Machine-learning estimates, not calculations

| Formula | Symmetry | System | Method | Migration barrier [eV] |
|---|---|---|---|---|
| Cu2O | Pn-3m, #224 | B hopping between interstitial positions, cuprite, charge state +1 | estimated r2SCAN | 0.97 |
| SiO2 | P3221, #154 | As hopping between interstitial positions, α-quartz, charge state +3 | ML-estimated r2SCAN | 0.53 |
| InP | F-43m, #216 | C hopping between interstitial positions, zinc-blende, charge state +4 | surrogate r2SCAN | 1.77 |
| Si3N4 | P63/m, #176 | Pt hopping between interstitial positions, β-phase, charge state +1 | ML-predicted r2SCAN | 0.51 |
| MoS2 | P63/mmc, #194 | Cl hopping between interstitial positions, bulk 2H, charge state -1 | ML-r2SCAN | 0.92 |
| Y2O3 | Ia-3, #206 | Se hopping between interstitial positions, bixbyite, charge state +6 | ML-estimated r2SCAN | 2.47 |
| BeO | P63mc, #186 | vacancy-mediated P diffusion on the O sublattice, wurtzite, charge state +1 | ML-r2SCAN | 3.94 |
| Al2O3 | C2/m | Fe migration by the vacancy mechanism, θ-phase, on Al's site, paired with a vacancy of Al, charge -2 | ML-predicted r2SCAN | 2.68 |
| SiC | F-43m, #216 | Ca hopping between interstitial positions, 3C, charge state +2 | ML-estimated HSE06 | 2.3 |
| GeO2 | P42/mnm | Mn migration by the vacancy mechanism, rutile, on Ge's site, paired with a vacancy of Ge, charge -1 | ML-estimated HSE06 | 3.13 |
| YF3 | Pnma, #62 | Au hopping between interstitial positions, orthorhombic, charge state +3 | surrogate HSE06 | 2.02 |
| AlAs | F-43m, #216 | vacancy-mediated F diffusion on the As sublattice, zinc-blende, charge state -1 | ML-predicted r2SCAN | 2.52 |
| CdTe | F-43m, #216 | Ru hopping between interstitial positions, zinc-blende, charge state +1 | ML-r2SCAN | 0.66 |
| ZrO2 | P42/nmc, #137 | C hopping between interstitial positions, tetragonal, charge state -2 | ML-estimated HSE06 | 1.71 |
| GaAs | F-43m, #216 | vacancy-mediated Cl diffusion on the As sublattice, zinc-blende, charge state -1 | ML-r2SCAN | 2.71 |
| Ge | Fd-3m, #227 | vacancy-mediated Au diffusion on the Ge sublattice, diamond-cubic, charge state +1 | estimated r2SCAN | 0.91 |
| ZnTe | F-43m | B migration by the interstitial mechanism, zinc-blende, charge +3 | ML-HSE06 | 1.09 |
| ZnSe | F-43m, #216 | Pd hopping between interstitial positions, zinc-blende, charge state 0 | ML-HSE06 | 0.49 |
| C | Fd-3m | B migration by the interstitial mechanism, diamond-cubic, charge -2 | ML-predicted r2SCAN | 2.68 |
| In2O3 | Ia-3, #206 | Sb hopping between interstitial positions, bixbyite, charge state +1 | surrogate HSE06 | 1.08 |
| BN | P63/mmc, #194 | Ru hopping between interstitial positions, hexagonal, charge state +2 | surrogate HSE06 | 0.71 |
| BAs | F-43m, #216 | Si hopping between interstitial positions, zinc-blende, charge state 0 | ML-predicted HSE06 | 1.24 |
| LiTaO3 | R3c | Co migration by the interstitial mechanism, rhombohedral, charge +3 | ML-estimated r2SCAN | 2.13 |
| AlN | P63mc, #186 | Ta hopping between interstitial positions, wurtzite, charge state +1 | surrogate r2SCAN | 1.77 |
| HfSiO4 | I41/amd, #141 | Cu hopping between interstitial positions, zircon-type, charge state 0 | ML-r2SCAN | 0.15 |
| HfO2 | Pca21, #29 | vacancy-mediated N diffusion on the O sublattice, polar orthorhombic, charge state +1 | ML-predicted HSE06 | 1.27 |
| InGaZnO4 | P2/m, #10 | As hopping between interstitial positions, ordered crystalline, charge state -1 | surrogate HSE06 | 0.75 |
| Si | Fd-3m | Br migration by the vacancy mechanism, diamond-cubic, on Si's site, paired with a vacancy of Si, charge -1 | ML-estimated r2SCAN | 1.86 |
| Y3Al5O12 | Ia-3d | Cr migration by the interstitial mechanism, garnet, charge +1 | surrogate HSE06 | 0.79 |
| GaSb | F-43m, #216 | vacancy-mediated Mo diffusion on the Ga sublattice, zinc-blende, charge state 0 | ML-r2SCAN | 1.76 |
| ZnS | F-43m | Nb migration by the vacancy mechanism, zinc-blende, on Zn's site, paired with a vacancy of Zn, charge -1 | ML-r2SCAN | 1.71 |
| CoSi2 | Fm-3m, #225 | vacancy-mediated Ca diffusion on the Si sublattice, fluorite-type | ML-predicted r2SCAN | 2.36 |